# A fitted model's guesses for real and hypothetical materials

Crystal  Method  ΦBn [eV]
ZnTiO3(10−14) with a Fe(110) overlayer  ML-r²SCAN+rVV10 with HSE06 band edges  1.26
rutile-structured TiO2(101) with a Pb(111) overlayer  ML-r²SCAN+rVV10 with HSE06 band edges  0.39
LaScO3(010) with an Al(001) overlayer  ML-r²SCAN+rVV10 with HSE06 band edges  2.15
ZnTiO3(0001) with an Al(001) overlayer  ML-r²SCAN+rVV10 with HSE06 band edges  0.94
Y2Si2O7(111) with a Sc(0001) overlayer  ML-r²SCAN+rVV10 with HSE06 band edges  1.44
rutile-structured TiO2(100) with a CoAl(110) overlayer  ML-r²SCAN+rVV10 with HSE06 band edges  0.34
SnO2(101) with an In(101) overlayer  ML-r²SCAN+rVV10 with HSE06 band edges  -0.29
NaTaO3(010) with a Sn(100) overlayer  ML-r²SCAN+rVV10 with HSE06 band edges  0.43